Formula; Method; Remark; Result
KTaO3/KSbO3 on Ba0.5Sr0.5TiO3(001); an ML model of a dielectric-dependent hybrid + SOC; this method failed a lab check; valence band discontinuity ΔE_v (positive if higher in KTaO₃) 0.08 eV
interface of KTaₓNb₁₋ₓO₃ (x = 0.75) with BaₓCa₁₋ₓSnO₃ (x = 0.5), strained to KNbO₃ (001); an ML model of a dielectric-dependent hybrid + SOC; this method failed a lab check; valence band discontinuity ΔE_v (positive if higher in KTa₀.₇₅Nb₀.₂₅O₃) 0.51 eV
interface of BaSnO₃ with LaLuₓY₁₋ₓO₃ (x = 0.75), strained to YLuO₃ (001); an ML model of a dielectric-dependent hybrid + SOC; this method failed a lab check; valence band discontinuity ΔE_v (positive if higher in BaSnO₃) -0.98 eV
β-Al1.5In0.25Ga0.25O3/β-AlIn0.25Ga0.75O3 on β-Ga2O3(010); an ML model of a dielectric-dependent hybrid + SOC; this method failed a lab check; valence band discontinuity ΔE_v (positive if higher in β-Al₁.₅In₀.₂₅Ga₀.₂₅O₃) -0.11 eV
interface of SrHfxTi1−xO3 (x = 0.5) with BiAlxSc1−xO3 (x = 0.25) grown on NdScO3(001); an ML model of a dielectric-dependent hybrid + SOC; this method failed a lab check; valence band discontinuity ΔE_v (positive if higher in SrHf₀.₅Ti₀.₅O₃) -1.00 eV
interface of Ca₀.₅Pb₀.₅Zr₀.₇₅Ti₀.₂₅O₃ with LaScₓLu₁₋ₓO₃ (x = 0.5), strained to PbHfO₃ (001); an ML model of a dielectric-dependent hybrid + SOC; this method failed a lab check; valence band discontinuity ΔE_v (positive if higher in Ca₀.₅Pb₀.₅Zr₀.₇₅Ti₀.₂₅O₃) 0.75 eV
interface of β-Al₀.₂₅In₀.₅Ga₁.₂₅O₃ with β-(InₓGa₁₋ₓ)₂O₃ (x = 0.125), strained to β-Al₀.₇₅In₀.₅Ga₀.₇₅O₃ (001); an ML model of a dielectric-dependent hybrid + SOC; this method failed a lab check; valence band discontinuity ΔE_v (positive if higher in β-Al₀.₂₅In₀.₅Ga₁.₂₅O₃) 0.13 eV
β-AlIn0.25Ga0.75O3/β-AlGaO3 on β-Al0.5In0.25Ga1.25O3(−201); an ML model of a dielectric-dependent hybrid + SOC; this method failed a lab check; valence band discontinuity ΔE_v (positive if higher in β-AlIn₀.₂₅Ga₀.₇₅O₃) 0.12 eV
LaLuO3/BiScO3 on SrHf0.25Ge0.75O3(001); an ML model of a dielectric-dependent hybrid + SOC; this method failed a lab check; valence band discontinuity ΔE_v (positive if higher in LaLuO₃) -0.39 eV
interface of LaScₓIn₁₋ₓO₃ (x = 0.75) with SrZrₓTi₁₋ₓO₃ (x = 0.25), strained to Ba₀.₅Pb₀.₅TiO₃ (001); an ML model of a dielectric-dependent hybrid + SOC; this method failed a lab check; valence band discontinuity ΔE_v (positive if higher in LaSc₀.₇₅In₀.₂₅O₃) -0.01 eV
interface of LaAlₓY₁₋ₓO₃ (x = 0.25) with SrZrO₃, strained to GdScO₃ (001); an ML model of a dielectric-dependent hybrid + SOC; this method failed a lab check; valence band discontinuity ΔE_v (positive if higher in LaAl₀.₂₅Y₀.₇₅O₃) 0.57 eV
interface of β-Al₁.₂₅In₀.₅Ga₀.₂₅O₃ with β-Al₁.₂₅In₀.₂₅Ga₀.₅O₃, strained to β-Al₀.₇₅Ga₁.₂₅O₃ (2̄01); an ML model of a dielectric-dependent hybrid + SOC; this method failed a lab check; valence band discontinuity ΔE_v (positive if higher in β-Al₁.₂₅In₀.₅Ga₀.₂₅O₃) 0.27 eV
interface of β-(AlₓGa₁₋ₓ)₂O₃ (x = 0.25) with β-LuₓSc₁₋ₓGaO₃ (x = 0.75), strained to β-Al₀.₇₅Ga₁.₂₅O₃ (2̄01); an ML model of a dielectric-dependent hybrid + SOC; this method failed a lab check; valence band discontinuity ΔE_v (positive if higher in β-Al₀.₅Ga₁.₅O₃) -0.35 eV
interface of NaNbO₃ with NaₓAg₁₋ₓTaO₃ (x = 0.5), strained to AgTaO₃ (001); an ML model of a dielectric-dependent hybrid + SOC; this method failed a lab check; valence band discontinuity ΔE_v (positive if higher in NaNbO₃) -0.47 eV
interface of NaSbO₃ with SrZrₓSn₁₋ₓO₃ (x = 0.5), strained to Sr₀.₅Pb₀.₅TiO₃ (001); an ML model of a dielectric-dependent hybrid + SOC; this method failed a lab check; valence band discontinuity ΔE_v (positive if higher in NaSbO₃) -0.14 eV
interface of β-(AlₓGa₁₋ₓ)₂O₃ (x = 0.25) with β-(InₓGa₁₋ₓ)₂O₃ (x = 0.25), strained to β-Al₁.₂₅In₀.₂₅Ga₀.₅O₃ (010); an ML model of a dielectric-dependent hybrid + SOC; this method failed a lab check; valence band discontinuity ΔE_v (positive if higher in β-Al₀.₅Ga₁.₅O₃) -0.03 eV
interface of LaₓBi₁₋ₓAlO₃ (x = 0.5) with KNbO₃, strained to SrTiO₃ (001); an ML model of a dielectric-dependent hybrid + SOC; this method failed a lab check; valence band discontinuity ΔE_v (positive if higher in La₀.₅Bi₀.₅AlO₃) 0.30 eV
interface of SrZrO3 with BiAlxY1−xO3 (x = 0.5) grown on Ba0.5Ca0.5Sn0.75Ti0.25O3(001); an ML model of a dielectric-dependent hybrid + SOC; this method failed a lab check; valence band discontinuity ΔE_v (positive if higher in SrZrO₃) -0.97 eV
SrTiO3/K0.5Na0.5SbO3 on SrTiO3(001); an ML model of a dielectric-dependent hybrid + SOC; this method failed a lab check; valence band discontinuity ΔE_v (positive if higher in SrTiO₃) 0.91 eV
SrTiO3/NaTa0.25Sb0.75O3 on K0.5Ag0.5NbO3(001); an ML model of a dielectric-dependent hybrid + SOC; this method failed a lab check; valence band discontinuity ΔE_v (positive if higher in SrTiO₃) 0.84 eV
KTaO3/AgNbO3 on KTaO3(001); an ML model of a dielectric-dependent hybrid + SOC; this method failed a lab check; valence band discontinuity ΔE_v (positive if higher in KTaO₃) -0.89 eV
interface of BaₓPb₁₋ₓSnO₃ (x = 0.5) with SrₓCa₁₋ₓHfO₃ (x = 0.5), strained to BiInO₃ (001); an ML model of a dielectric-dependent hybrid + SOC; this method failed a lab check; valence band discontinuity ΔE_v (positive if higher in Ba₀.₅Pb₀.₅SnO₃) 0.41 eV
interface of β-Al₀.₇₅In₀.₅Ga₀.₇₅O₃ with β-AlInₓGa₁₋ₓO₃ (x = 0.5), strained to β-Ga₂O₃ (010); an ML model of a dielectric-dependent hybrid + SOC; this method failed a lab check; valence band discontinuity ΔE_v (positive if higher in β-Al₀.₇₅In₀.₅Ga₀.₇₅O₃) 0.09 eV
interface of KTaO₃ with BiGaₓY₁₋ₓO₃ (x = 0.5), strained to SrTiO₃ (001); an ML model of a dielectric-dependent hybrid + SOC; this method failed a lab check; valence band discontinuity ΔE_v (positive if higher in KTaO₃) -1.10 eV